Estimated by a model fitted to DFT

compound	space group	case	functional	remark	result
monoclinic ZrO<sub>2</sub>	P2<sub>1</sub>/c	N–Sb defect pair (N<sub>i</sub>–Sb<sub>Zr</sub>)	surrogate HSE06 hybrid DFT	shallow levels aren't counted	E(-/3-) - E<sub>VBM</sub> 4.01 eV
monoclinic HfO<sub>2</sub>	P2<sub>1</sub>/c	Sc–Na defect pair (ScHf–NaHf)	ML-predicted HSE06 hybrid DFT	shallow levels aren't counted	E(-/2-) - E<sub>VBM</sub> 1.25 eV
AlN	-	C–C defect pair (C<sub>i</sub>–C<sub>N</sub>)	estimated HSE06 hybrid DFT	shallow levels aren't counted	E(0/-) - E<sub>VBM</sub> 3.39 eV
α-quartz SiO<sub>2</sub>	P3<sub>2</sub>21	Be–C defect pair (Be<sub>i</sub>–C<sub>Si</sub>)	ML-HSE06 hybrid DFT	shallow levels aren't counted	E(0/2-) - E<sub>VBM</sub> 7.31 eV